# Properties predicted by machine learning (not calculations)

We ran ML-r2SCAN+rVV10 on a film of CaSc2O4(100) [Pnma] on TiO2(101) [I41/amd] (remark: this method failed a lab check) and found that its interfacial work of separation is 1.15 J m-2.
When Fm-3m VH2(111) on Pm-3n W(110) is calculated with ML-r2SCAN+rVV10 (remark: this method failed a lab check), the interfacial work of separation is 3.78 J m-2.
When a film of SrGa4(112) [I4/mmm] on YOF(0001) [R-3m] is calculated with ML-r2SCAN+rVV10 (remark: this method failed a lab check), the interfacial work of separation is 0.44 J m-2.
We ran ML-r2SCAN+rVV10 on F-43m ZnS(110) on I4/mmm Ba2HfS4(001) (remark: this method failed a lab check) and found that its interfacial work of separation is 0.49 J m-2.
When a film of ScAlN2(110) [Pmc21] [wurtzite (10-10)] on HfO2(110) [Fm-3m] is calculated with ML-r2SCAN+rVV10 (remark: this method failed a lab check), the interfacial work of separation is 2.52 J m-2.
When a film of PbSe(100) [Fm-3m] on Ca4Sb2O(001) [I4/mmm] is calculated with ML-r2SCAN+rVV10 (remark: this method failed a lab check), the interfacial work of separation is 0.74 J m-2.
When a film of In(101) [I4/mmm] on Cu3TaS4(110) [P-43m] is calculated with ML-r2SCAN+rVV10 (remark: this method failed a lab check), the interfacial work of separation is 0.73 J m-2.
We ran ML-r2SCAN+rVV10 on a film of BiOBr(001) [P4/nmm] on MgTa2O6(101) [P42/mnm] (remark: this method failed a lab check) and found that its interfacial work of separation is 0.29 J m-2.